# Properties predicted by machine learning for real and hypothetical materials (not first-principles results)

In8As7N (space group F-43m, No. 216) / ML-r2SCAN (remark: without LO-TO splitting) / highest phonon wavenumber at q = 0 (without LO–TO splitting): 358 1/cm
CsTl2InCl6 (space group R-3), (01-12) surface / ML-r2SCAN+rVV10 / valence band maximum below the vacuum level: 6.86 eV
ZrTeSe in bilayer form / ML-r2SCAN+rVV10 (remark: this method failed a lab check) / ideal work of separation: 0.295 J/m2
Mg14Mn4SnBi4 (space group P-6), Bi and Mn on each other's sites, charge: 0 / ML-r2SCAN / close anti-site pair energy: 1.09 eV
Ca3SiO4I2 (space group P-1, No. 2), 300 K / ML-r2SCAN / isotope-pure lattice thermal conductivity (LTC): 0.94 W/m·K
a-Si0.7Zr0.3O1.45N0.36 on a GaN substrate / ML-r2SCAN with hybrid band edges (remark: a learned potential made the glass; this method failed a lab check) / electron tunneling barrier: 2.55 eV
Rb3EuSb2O6 (space group P-3m1, No. 164), Sb and Eu on each other's sites, charge: 0 / ML-r2SCAN / close anti-site pair energy: 2.44 eV
AlGaN2(0001) covered by Mg2Y / ML-r2SCAN / interfacial energy σ: -0.37 J/m2
ZnSO3(H2O) in bilayer form / ML-r2SCAN+rVV10 (remark: this method failed a lab check) / ideal work of separation: 0.365 J/m2
SrCu2O3 (space group Cmmm, No. 65) / ML-HSE06, on the structure from r2SCAN / electronic contribution to the dielectric constant: 4.73
amorphous Hf50Sr32Pt18 oxide / ML-r2SCAN+rVV10 (remark: a learned potential made the glass) / density: 7.54 g/cm3
ZrSiS/monolayer SnSe2 contact / ML-r2SCAN+rVV10 / unrelaxed interfacial cleavage energy: 0.26 J/m2
ScAsO3 (space group Pnn2, No. 34) / ML-r2SCAN / shear modulus G: 44.4 GPa
In0.5625Al0.4375As0.0625P0.9375/Ga0.1875Al0.8125As interface, strained to GaAs0.5625P0.4375 (001) / ML-HSE06 + SOC (remark: this method failed a lab check) / CBM of the second layer relative to the first layer: 0.02 eV
InP0.6875As0.3125/Ga0.8125Al0.1875Sb interface, strained to Al0.5Ga0.5Sb (001) / ML-HSE06 + SOC (remark: this method failed a lab check) / CBM of the second layer relative to the first layer: 0.70 eV
Zr3Ti2FeBS7 (space group P21/m, No. 11) / ML-r2SCAN+rVV10 / direction-averaged coefficient of linear thermal expansion (CLTE) at room temperature: 9.8 ×10⁻⁶ K⁻¹